Estimates, from a fitted model

For each compound: ML-estimated bandgap [eV]; ML-estimated high-frequency permittivity; ML-estimated formation enthalpy [eV/at.]; ML-estimated melting point T_m [K]
La0.294Nd0.686FeO3: 2.06 5.4 -2.8 1882
GdBiTe0.25S0.75SeGe: 0.63 12.7 -1.0 1234
Zn2InSeTe3Ag: 1.24 7.6 -0.48 1196
K6Ta2.54Nb1.46S22: 1.94 4.93 -1.0 945
CdCuH8Br4O4: 2.68 3.15 -0.9 537
InSb0.58As0.42: 0.11 13.8 -0.20 922
Ba3P2Zn0.6Sr0.4O9: 6.03 3.05 -3.1 1748
Pr2O2(PbN2): 1.42 7.0 -1.9 1594
La2.7Nd0.3BiO7: 2.69 4.37 -3.0 2018
NiSc6.3Dy0.7Cl12: 0.97 5.9 -2.1 1074
Rb1.56Ni1.3Ti6.7O16: 2.42 4.54 -3.0 1735
CrTeBr (space group Pmmn): 0.98 8.4 -0.67 1083
Er(CuS)3: 1.65 8.2 -1.0 1422
Ge0.1Pb0.9Se0.92O0.08: 0.36 19.3 -0.50 1150
Ba3BN3 (space group P4/mmm): 1.70 5.2 -1.0 1257
AsSeBr6Cl3: 2.20 4.64 -0.39 338
GdB2ClO4: 6.09 3.11 -3.0 1468
CdP: 1.00 12.9 -0.17 1019
ZnH4C4S3.46Se0.54N6: 3.12 3.51 0.05 499
RbSmZnSe3: 2.46 5.2 -1.6 1419
KMn2BCl2O3: 4.96 2.69 -2.2 1124
SmCl0.9F0.1O: 4.86 3.98 -3.5 1786
Ge0.9Sn0.1S: 1.51 11.1 -0.35 817
Mg4LuO(BO3)3: 6.61 2.83 -3.1 1706